Properties predicted by machine learning for real and hypothetical materials:

Fm-3m CdF2(111) covered by P-6m2 WN(0001) by ML-r2SCAN+rVV10 with HSE06 band edges (remark: this method failed a lab check) => electron injection barrier 0.3 eV
AlAsSb (Sb content 68.75%)–In0.375Al0.625As0.875Sb0.125 heterointerface, strained to AlAs0.3125Sb0.6875 (001) by ML-HSE06+SOC (remark: this method failed a lab check) => Ev(AlAs0.3125Sb0.6875) - Ev(In0.375Al0.625As0.875Sb0.125) 0.2 eV